# Approximate values from a learned model for real and hypothetical materials (not first-principles results)

a-Ge0.45Bi0.25Ti0.18Al0.12O1.81; ML-r2SCAN+rVV10 (remark: a learned potential made the glass); density (d): 5.25 g cm⁻³
a-Al0.51Si0.32Y0.17O1.66; an ML model of a learned potential; mass per unit volume: 3.10 g cm⁻³
CsRuBr6(211) (space group F-43m, cubic); ML-r2SCAN+rVV10; surface energy γ: 0.18 J/m^2
KGeF5 (space group Imm2); ML-HSE06; predicted bandgap: 7.83 eV
Ba3Mn8Bi3P3N6 (space group P4/nmm, tetragonal); ML-HSE06; predicted bandgap: 0.00 eV
PuTl2PbSe2S2 (space group Pnma, orthorhombic), absolute temperature 300 K; ML-r2SCAN+rVV10; phonon thermal conductivity of the isotopically pure crystal: 0.57 W/mK
Be4Pd2Se5S (space group P-4m2), S migration by the interstitial mechanism, path: the easiest; ML-HSE06 on a learned potential's paths; migration energy ΔEm: 0.71 eV
Li4NiZnN2 (space group P-3m1); ML-r2SCAN; ΔEf: -0.39 eV atom⁻¹
HfTi2NbC4(0001) (space group P-6c2, hexagonal); ML-RPBE; *OH adsorption energy ΔE from RPBE: -2.14 eV
Cu2NiIn (space group Pmmn, orthorhombic); ML-r2SCAN; plasma frequency ωp: 6.71 eV
Pt(110) contact to ML ZrNCl; ML-r2SCAN+rVV10 with HSE06 band edges (remark: this method failed a lab check); n-type SBH: 0.20 eV
SrCaSeS (space group R3m), (0001) surface; ML-r2SCAN+rVV10; VBM depth below vacuum: 5.27 eV